Values estimated by a neural network.

Ba₃LaInO₆(101̄0) surface (R3̄c, #167)
functional: ML-r²SCAN
valence band maximum below the vacuum level: 3.43 eV

CaGa₂Se₄(113) surface (Fddd, #70)
functional: ML-r²SCAN
valence band maximum below the vacuum level: 5.81 eV

CaMg₂As₂(011̄1) surface (P3̄m1, #164)
functional: ML-r²SCAN
valence band maximum below the vacuum level: 4.03 eV

MgBeS2 (Cm), (010) surface
functional: ML-r²SCAN
valence band maximum below the vacuum level: 6.51 eV

Pr₃VO₆(010) surface (Cmc2₁, #36)
functional: ML-r²SCAN
remark: 4f levels left out
valence band maximum below the vacuum level: 2.79 eV

Mg₃Zn₆Ge₃WO₁₈(010) surface (P2₁/c, #14)
functional: ML-r²SCAN
valence band maximum below the vacuum level: 6.65 eV

Lu₂Te₄O₁₁(100) surface (C2/c, #15)
functional: ML-r²SCAN
valence band maximum below the vacuum level: 6.05 eV

ReBr₃(102̄) surface (P2₁/m, #11)
functional: ML-r2SCAN+rVV10
valence band maximum below the vacuum level: 5.98 eV

Sr4HfO6 (R-3c), (11-20) surface
functional: ML-r²SCAN
valence band maximum below the vacuum level: 4.07 eV

As3BeAlS7 (P1), (12-2) surface
functional: ML-r²SCAN
valence band maximum below the vacuum level: 5.91 eV

SiNS₂F₅(001) surface (P1̄, #2)
functional: ML-r2SCAN+rVV10
valence band maximum below the vacuum level: 7.39 eV

La2O2Te (I4/mmm), (100) surface
functional: ML-r2SCAN+rVV10
valence band maximum below the vacuum level: 3.63 eV

Ca₂InAlO₅(100) surface (Pnma, #62)
functional: ML-r²SCAN
valence band maximum below the vacuum level: 5.89 eV

Cu₂ZnGeS₄(230) surface (Pmn2₁, #31)
functional: ML-r²SCAN
valence band maximum below the vacuum level: 5.19 eV

YIn₃Te₆(131) surface (C2/m, #12)
functional: ML-r²SCAN
valence band maximum below the vacuum level: 5.49 eV

Li₅HgSbTe₂(0001) surface (P3̄m1, #164)
functional: ML-r2SCAN+rVV10
valence band maximum below the vacuum level: 4.06 eV

Tl₄La₃YS₈(101̄1) surface (R3̄m, #166)
functional: ML-r2SCAN+rVV10
valence band maximum below the vacuum level: 5.02 eV

SrSb₂F₁₂(021) surface (C2, #5)
functional: ML-r2SCAN+rVV10
valence band maximum below the vacuum level: 10.27 eV

Zn₃AlAsSe₃(102) surface (Pmn2₁, #31)
functional: ML-r²SCAN
valence band maximum below the vacuum level: 5.71 eV

Mg₂CdS₃(010) surface (Cc, #9)
functional: ML-r2SCAN+rVV10
valence band maximum below the vacuum level: 6.67 eV

K₂Cu₂ThS₄(100) surface (C2/m, #12)
functional: ML-r²SCAN
valence band maximum below the vacuum level: 2.91 eV

Cs₃K₄Rb₂Sn₃Ge₉Au₃(110) surface (P1, #1)
functional: ML-r2SCAN+rVV10
valence band maximum below the vacuum level: 2.63 eV

MnZrNbO₆(211) surface (P4₂nm, #102)
functional: ML-r²SCAN
valence band maximum below the vacuum level: 6.03 eV

Ag2BeSiS4 (Pmn21), (010) surface
functional: ML-r²SCAN
valence band maximum below the vacuum level: 5.63 eV